Estimates, from a fitted model

For each compound: ML-estimated energy gap [eV]; ML-estimated atomic volume [Å³]; ML-estimated high-frequency relative permittivity; ML-estimated static dielectric constant; ML-estimated formation enthalpy [eV per atom]
YAgS2: 2.6 22.6 6.1 14.1 -1.57
ErTlZnTe3: 1.2 31.0 8.9 17.8 -0.91
Sr3Se3O10: 4.7 15.23 3.12 8.9 -2.08
Cs$_2$Cd$_3$SnI$_{12}$: 2.6 43.8 4.04 7.4 -0.89
Mg$_2$Sb$_2$Se$_5$ [No. 4]: 1.4 25.5 9.3 27.8 -0.76
GeS$_{0.9}$Se$_{0.1}$: 1.5 21.0 11.2 20.3 -0.34
K$_2$B$_8$O$_{13}$: 6.4 11.49 2.35 4.82 -2.67
Ag$_3$SBr$_{0.6}$I$_{0.4}$: 1.0 22.6 6.3 15.3 -0.23
WO$_{2.5}$F$_{0.5}$: 3.4 13.31 4.73 52 -2.28
BaZrS$_{2.57}$Se$_{0.43}$: 1.7 25.4 7.6 60 -2.08
Ge$_{0.78}$W$_{0.22}$S$_2$: 2.1 24.5 5.9 9.1 -0.45
Y$_3$Mg$_6$Ti$_2$Nb$_3$O$_{22}$: 3.5 11.35 4.12 19.8 -3.28
CdS0.97O0.03: 2.4 24.7 5.2 8.8 -0.78
Mg$_4$Sc$_4$MnCr$_3$O$_{20}$: 1.9 11.88 4.07 11.3 -2.82
Nb$_2$GeO$_6$: 2.2 12.20 6.2 55 -2.53
Rb$_2$SnIBr$_5$: 2.2 36.1 3.43 8.0 -1.35
NbAgS$_2$O$_7$: 3.0 13.74 3.93 16.3 -1.63
Cu$_{1.12}$Ag$_{0.6}$Zn$_{1.16}$Sn$_{0.99}$Se$_4$: 1.0 23.9 8.8 12.2 -0.48
MnFe$_2$S$_{0.6}$O$_{3.4}$: 1.8 12.05 4.82 12.4 -1.63
BaIn2Ga2O7: 3.4 13.70 3.69 12.9 -2.27
AlF$_9$HfHg$_3$Te$_2$: 3.1 18.50 3.59 14.1 -2.36
Ca$_2$In$_2$Se$_5$: 2.1 27.7 6.2 12.7 -1.32
Li5Er3Bi2S10: 1.7 20.8 7.0 36.3 -1.51
Sb$_{0.4}$Bi$_{0.6}$SBr: 1.9 26.6 8.4 49.8 -0.55